In place of calculations or measurements, all entries below give a machine-learned model's estimate of what the named method would yield. Some random noise has been added.

Estimated defect binding energy (pair and separate parts all uncharged, positive means bound) for Pt occupying one Sn site as a nearest neighbour of a single Al atom replacing Sn in SnO2 (P42/mnm) (ML-predicted HSE06): 0.34 eV.
ML-predicted HSE06 neutral-pair binding energy for the first-neighbour pair formed by an empty O lattice site and Br substituting for O in bixbyite Sc2O3: -0.3 eV.
According to ML-predicted HSE06, the neutral binding energy (referenced to the two isolated neutral defects, positive if pairing is favoured) for an interstitial F atom in the first coordination shell of the Ag_Sn substitutional defect in SnO2 (P42/mnm) equals 1.0 eV.
Turning to the first-neighbour pair formed by substitutional Li on the Al site and a single C interstitial in Al2O3 (C2/m), the ML-predicted HSE06 binding energy (separated minus paired, all defects neutral) amounts to 4.4 eV.
Here the neutral complex binding energy for one Zr atom in place of a host Mo atom adjacent to an extra Mo atom on the monolayer in monolayer MoS2 is given by ML-predicted HSE06 as about 1.9 eV.
[ML-predicted HSE06] The neutral-pair binding energy (positive when the pair is more stable than its separate neutral parts) for one C atom adsorbed on the sheet directly beside an adsorbed vanadium atom in monolayer MoS2 is 2.9 eV.
With exchange and correlation described by ML-predicted HSE06, the defect-pair binding energy for the Al vacancy and one Sr atom in place of a host Al atom on neighbouring sites in AlN (remark: all defects neutral) is 1.7 eV.
The binding energy (neutral pair relative to its separate neutral parts, positive if bound) that ML-predicted HSE06 assigns to one Zn atom in an interstitial position and one Mg atom in place of a host Cd atom side by side in zinc-blende CdTe is about 0.9 eV.
Note that the ML-predicted HSE06 pair binding energy for Au at an interstitial site immediately neighbouring Te substituting for O in θ-Al2O3 (remark: all defects neutral) is -1.6 eV.
The ML-predicted HSE06 data give the association energy (energy released on pairing, with all species neutral) for Cu on the Ti sublattice and a vacancy on the Ti sublattice side by side in TiO2 (P42/mnm) as about -0.5 eV.
For reference, the ML-predicted HSE06 binding energy (neutral pair relative to its separate neutral parts, positive if bound) for an empty Mo lattice site adjacent to Ni occupying one Te site in monolayer MoTe2 is 2.4 eV.
For substitutional P on the O site and one Cu atom in an interstitial position in adjacent positions in the β-Ga2O3 lattice, ML-predicted HSE06 gives the neutral-pair binding energy as about 1.61 eV.
The table lists the ML-predicted HSE06 defect-pair binding energy for interstitial O and Sc on the Si sublattice in adjacent positions in the 4H-SiC lattice (remark: all defects neutral) as 1.1 eV.
According to ML-predicted HSE06, the binding energy (drop in energy from two distant neutral defects to one neutral pair) for the nearest-neighbour pair of a single H atom replacing Se and an adsorbed Zr atom in monolayer WSe2 equals about 2.5 eV.
If you need the binding energy (cost of moving the two defects far apart, all species neutral) for substitutional Si on the S site immediately neighbouring the Cl_S substitutional defect in monolayer WS2, ML-predicted HSE06 gives 1.8 eV.
For the binding energy for the N interstitial and Ag at an interstitial site in adjacent positions in the wurtzite ZnO lattice (remark: all defects neutral), the ML-predicted HSE06 value is 2.3 eV.
This section concerns a complex of a single Cl interstitial and Co on the In sublattice at nearest-neighbour separation in In0.5Ga0.5As, with In and Ga in alternate (001) planes (the real alloy is mostly random), whose neutral-state binding energy in ML-predicted HSE06 is 0.2 eV.
With exchange and correlation described by ML-predicted HSE06, the neutral-pair binding energy for a complex of Se occupying one O site and Nb at an interstitial site at nearest-neighbour separation in hafnon, HfSiO4 is 0.59 eV.
